Estimated by a model fitted to DFT

1. Tl(10-10)/YB₄(100): surrogate r²SCAN+rVV10 work of interfacial separation 1.5 J m-2
2. LaNi₂(110)/ScTaO₄(110): surrogate r²SCAN+rVV10 (remark: this method failed a lab check: work of separation) work of interfacial separation 1.8 J m-2
3. CoSi₂(111)/MgAu(100): surrogate r²SCAN+rVV10 work of interfacial separation 2.41 J m-2
4. Pnma BaH2(001) on P63mc CuI(10-10): surrogate r²SCAN+rVV10 work of interfacial separation 0.99 J m-2
5. LaTaO₄(001)/La₂Zr₂O₇(110): surrogate r²SCAN+rVV10 work of interfacial separation 1.37 J m-2
6. Pd₃Te₂(110)/TiAlN₂(110) [rock salt (100)]: surrogate r²SCAN+rVV10 work of interfacial separation 1.28 J m-2
7. RbErS₂(10-11)/Ge(100): surrogate r²SCAN+rVV10 work of interfacial separation 0.77 J m-2
8. hexagonal Co(10-10)/Ca₃BN₃(110): surrogate r²SCAN+rVV10 (remark: this method failed a lab check: work of separation) work of interfacial separation 1.87 J m-2
9. CaCd₂P₂(10-11)/Sr₂Sn(001): surrogate r²SCAN+rVV10 work of interfacial separation 0.92 J m-2
10. FePt(001)/ZnSe(110): surrogate r²SCAN+rVV10 (remark: this method failed a lab check: work of separation) work of interfacial separation 1.85 J m-2
11. TaS₂(0001)/ScPd₃(111): surrogate r²SCAN+rVV10 work of interfacial separation 2.12 J m-2
12. Pm-3n V3Si(110) on Fm-3m TiC(100): surrogate r²SCAN+rVV10 work of interfacial separation 3.84 J m-2
13. SrRuO₃(010)/CaO(100): surrogate r²SCAN+rVV10 (remark: this method failed a lab check: work of separation) work of interfacial separation 1.14 J m-2
14. CaH₂(001)/KAuO₂(001): surrogate r²SCAN+rVV10 work of interfacial separation 0.25 J m-2
15. CrSb(0001)/PtSb(10-10): surrogate r²SCAN+rVV10 work of interfacial separation 1.96 J m-2
16. Y₂BiO₂(101)/HfH₂(101): surrogate r²SCAN+rVV10 work of interfacial separation 1.33 J m-2